Surrogate-model predictions

Crystal, Space group, System, Method, Remark, Result
m-HfO2, -, Na-on-Hf substitution paired with a Nb-on-Hf substitution (Na(Hf)–Nb(Hf)), ML-estimated HSE06 hybrid DFT, -, E_bind (energy released on pairing) for Na(Hf)^{-3} + Nb(Hf)^{+1} ⇌ (Na(Hf)-Nb(Hf))^{-2} 0.99 eV
corundum Al2O3, R-3c, "interstitial C (C(i)) diffusion, charge state +2", ML-estimated HSE06 hybrid DFT, -, migration barrier 3.11 eV
beta-Ga2O3, C2/m, I on O's site next to a vacancy of Ga, ML-predicted HSE06 hybrid DFT, shallow levels aren't counted, (+3/+2) thermodynamic transition level above the valence band edge 1.23 eV
Si, -, Sb substitutional paired with a Co interstitial defect (Sb(Si)–Co(i)), surrogate HSE06 hybrid DFT, shallow levels aren't counted, (+2/+1) thermodynamic transition level above the valence band edge 0.74 eV